Surrogate-model predictions

ML-DFT-HSE06 run on orthorhombic HfO2 [Pca21], Nb–Ti complex (Nb_Hf–Ti_Hf) finished: pair binding energy (positive means attraction) for Fermi energy at mid-gap = 0.17 eV
ML-DFT-HSE06 run on sapphire (Al2O3), Ni–Y complex (Ni_Al–Y_Al) finished: pair binding energy (positive means attraction) for neutral defects = 0.23 eV